# Output of a DFT surrogate for real and hypothetical materials (not first-principles results)

[ML-r²SCAN] CrPd₉Ga₂ (#123): single-crystal elastic constant C12 = 157 GPa
[ML-r²SCAN] Li3Mn4ZnCuAs6 (P-42m): energy by which FM order is favored over the best competing order = -34 meV per magnetic atom
[ML-r²SCAN] PdIr2Si2 (I4/mmm): phonon free energy Fph(298 K) = -5 meV per atom
[ML-r²SCAN] CrPd5Ge2Bi2Se4 (P2/m): magnetic polarization J = 0.01 T
[ML-r²SCAN+rVV10] Ag₂MgSiS₄ (#121), at 300 K: percentage of κ_lat carried by phonon coherences = 17
[ML-r²SCAN+rVV10 with HSE06 band edges] CaSb₂F₁₂ (#2), substitutional sulfur on the fluorine site, in the growth that favours it most (remark: further charges may be stable): formation energy at the VBM for charge state +2 = -4.0 eV
[ML-GGA-PBEsol] SrNiGaTiN2 (P21/m): energy by which FM order is favored over the best competing order = 1 meV per magnetic atom
[ML-r²SCAN] Ca₂InSbSe₅ (#36): non-SOC r2SCAN band gap = 1.1 eV
[ML-r²SCAN+rVV10] Cs2Al2TiSe4 (C222): first-moment Debye temperature = 299 K
[ML-r²SCAN+U] NiTiTeO6 (P-3): m* of holes parallel to the (001) plane = 7 m_0
[ML-r²SCAN] SrMgBe₃Ge₂B (#65): hydrostatic bulk modulus = 77 GPa
[ML-r²SCAN] Co₂SiGeMoP (#47): crystallographic density Dx = 7.6 g/cc
[ML-r²SCAN+rVV10] ThSiS (#139): Debye temperature = 361 K
[ML-r²SCAN] Ba₇Mg₅Ga₂₀Ir₃Ru₃ (#9): wavelength of the reflectance dip = 509 nm
[ML-r²SCAN shifted to the HSE06 gap] Ba2TbTaO6 (I4/m) (remark: 4f levels left out): estimated absorption onset relative to the band gap = 0.21 eV
[ML-r²SCAN] Sc₂MnRu₃ (#65): longitudinal wave velocity = 5.8 km/s
[ML-r²SCAN+rVV10 shifted to the HSE06 gap] S₈H₈F₄I₂N₂ (#14): α_direct at λ = 589 nm = 0 per μm
[ML-r²SCAN] BaRb(CrO₄)₂ (#12): E(next same-spin CB) − E(lowest CB) = 0.9 eV
[ML-r²SCAN] Ag4B9Se9 (P-1), neutral Se vacancy: net magnetic moment of the vacancy supercell relative to the pristine supercell = 0.00 μB
[ML-r²SCAN] Cu₄Rh₂Al₅ (#10): single-crystal elastic constant C13 = 93 GPa
[ML-r²SCAN+rVV10] Tb₃Se₄ (#220): Poisson ratio (ν) = 0.33
[ML-r²SCAN] Y₉TmAu₁₅ (#155): absorptive part of the interband relative permittivity at 3 eV = 8
[ML-r²SCAN] AlTa(PO₄)₂(SO₄) (#9): optical refractive index = 1.7
[ML-r²SCAN + SOC] Na₂LiSb (#194): spin-splitting strength α in the conduction band = 0.000 eV Å